Machine-learning estimates, not calculations

When the TiAl(001)/Rh(100) interface is calculated with ML-predicted r2SCAN+rVV10, the work of separation is 6.55 J/m2. When P63/mmc Tm(0001) on P63/mmc GaS(0001) is calculated with ML-predicted r2SCAN+rVV10 (remark: this method failed a lab check: work of separation), the work of separation is 1.8 J/m2. We ran ML-predicted r2SCAN+rVV10 on the V$_5$Si$_3$(101)/Cu$_3$Ge(100) interface and found that its work of separation is 3.21 J/m2. We ran ML-predicted r2SCAN+rVV10 on I4/mmm Ba2SnO4(001) on Pnma Sr2Ge(001) and found that its work of separation is 0.84 J/m2.